Surrogate-model predictions

P2_1/m HfSe3(101) deposited on Cmce BaSiN2(010)
functional: surrogate r²SCAN+rVV10
interface separation energy: 0.48 J/m^2

Sr(001) on B-ended TiB2(0001) (aluminium diboride structure)
functional: surrogate r²SCAN+rVV10
remark: this method has passed no lab check, and failed one on pairs that react
work of interfacial separation per unit area: 3.01 J/m^2

Fm-3m Ir(111) on Cmcm TaB(001)
functional: surrogate r²SCAN+rVV10
interface separation energy: 5.37 J/m^2

P6/mmm TaB2(10-12) deposited on Pmmn Cu3Sn(001)
functional: surrogate r²SCAN+rVV10
interface separation energy: 2.79 J/m^2

film of Ce(111) on WSi-terminated W5Si3-structured W5Si3(110)
functional: surrogate r²SCAN+rVV10
remark: this method has passed no lab check, and failed one on pairs that react
work of interfacial separation per unit area: 3.5 J/m^2

P6_3/mmc V2AlC(0001) deposited on P4/mmm NbIr(110)
functional: surrogate r²SCAN+rVV10
interface separation energy: 5.6 J/m^2

P6_3/mcm Sc5Si3(0001) deposited on P-3m1 HfSe2(0001)
functional: surrogate r²SCAN+rVV10
remark: this method failed a lab check: work of separation
interface separation energy: 1.53 J/m^2

Im-3m W(100) deposited on P4_2/mnm MgF2(110)
functional: surrogate r²SCAN+rVV10
remark: this method failed a lab check: work of separation
interface separation energy: 1.14 J/m^2

R3m NiS(11-20) deposited on P6_3/mmc Zr2InN(0001)
functional: surrogate r²SCAN+rVV10
interface separation energy: 4.1 J/m^2

Fm-3m MgO(100) deposited on Pm-3m SrZrO3(100)
functional: surrogate r²SCAN+rVV10
interface separation energy: 1.94 J/m^2

Fd-3m Pd13Te3(100) deposited on F-43m ScAuSn(100)
functional: surrogate r²SCAN+rVV10
remark: this method failed a lab check: work of separation
interface separation energy: 2.9 J/m^2

film of Sc(0001) on orthorhombic perovskite-structured YAlO3(100)
functional: surrogate r²SCAN+rVV10
remark: this method failed a lab check: a work of adhesion's change between two substrates
work of interfacial separation per unit area: 2.26 J/m^2